Read every value below as a machine-learned estimate of what the stated method would give, not as a calculation or measurement. Some random noise has been added.

Using estimated r²SCAN, we find that the relaxed separation energy per unit area for a film of ruthenium(0001) on tantalum monoboride (111) (CrB type) with Cl impurities at 3.3e14 cm⁻² at the interface (remark: not checked against measurements) is 1.0 J/m^2.
The estimated r²SCAN data give the relaxed work of adhesion for lead(111) on niobium monoboride (010) (CrB type) with F impurities at 7.2e14 cm⁻² trapped beneath the film (remark: not checked against measurements) as about 0.6 J/m^2.
The estimated r2SCAN+rVV10 value of the interfacial work of separation (both surfaces relaxed, impurity retained by the one that binds it more strongly) for a film of chromium(110) on vanadium nitride (110) (rock salt type) with C at a dose of 5.6e14 cm^-2 at the interface (remark: this method has passed no lab check, and failed one on pairs that react) is 3.1 J/m^2.
The estimated r²SCAN value of the relaxed work of adhesion for an overlayer of gold(111) on tungsten trioxide (001) (monoclinic tungsten trioxide type) with H at a dose of 2.8e14 cm^-2 at the buried interface (remark: not checked against measurements) is about 0.16 J/m^2.
The relaxed adhesion energy (work per area to split the interface, minimized over which surface keeps the impurity) that estimated r²SCAN assigns to iridium oxide (110) (rutile type) coated with palladium(111), with 2/3 ML of S at the boundary (remark: not checked against measurements) is 1.2 J/m^2.
According to estimated r2SCAN+rVV10, the relaxed adhesion energy (work per area to split the interface, minimized over which surface keeps the impurity) for the indium(101)/titanium monosilicide (001) (FeB type) stack with an amount of H equivalent to 2/3 ML between the layers (remark: this method has passed no lab check, and failed one on pairs that react) equals 1.2 J/m^2.
What does estimated r2SCAN+rVV10 give for the relaxed separation work of niobium(110) on Zr-terminated calcium zirconate (010) (orthorhombic perovskite type) with 0.44 ML of N where the two meet (remark: this method failed a lab check: a work of adhesion's change between two substrates)? 1.56 J/m^2.
Property: relaxed work of adhesion; system: zinc gallate (001) (spinel type) covered first with 5.8e14 Al atoms per square centimetre and then with CuPd(110) (remark: this method failed a lab check: a work of adhesion's change between two substrates); estimated r2SCAN+rVV10 value: 2.4 J/m^2.
The impurity-modified work of separation obtained with estimated r²SCAN for silver(001) on dimolybdenum carbide (111) (ζ-Fe2N type) with an amount of O equivalent to 0.82 ML between them (remark: not checked against measurements) is about 0.7 J/m^2.
This section concerns gold(111) on Ti-terminated Ti2SC(0001) (211 MAX type) with a sheet density of 1.6e14 B atoms per cm² between them (remark: this method has passed no lab check, and failed one on pairs that react), whose relaxed separation energy per unit area in estimated r2SCAN+rVV10 is 3.75 J/m^2.
Next is titanium dioxide (110) (rutile structure) covered first with Al at an areal density of 10.5 nm^-2 and then with gallium(010) (remark: this method failed a lab check: a work of adhesion's change between two substrates), where estimated r2SCAN+rVV10 puts the relaxed separation work (lower of the values for leaving the impurity on the film or on the substrate) at 1.6 J/m^2.
In this work, the impurity-modified work of separation for ruthenium aluminide (110)/dimolybdenum carbide (111) (ζ-Fe2N type) with C at 0.21 monolayer coverage between film and substrate (remark: not checked against measurements) at the estimated r²SCAN level is 2.94 J/m^2.
Estimated relaxed work of separation (cost per unit area of detaching the film, with the impurity on the more favourable face) for tungsten(110) deposited over B at a dose of 6.9e14 cm^-2 on PtCoO2(11-20) (delafossite type) (remark: not checked against measurements) (estimated r²SCAN): about 3.1 J/m^2.
